C1 Lu1 O1 Ru1 [Cm] | ML-PBEsol | states at Fermi level: 0.296 per eV per atom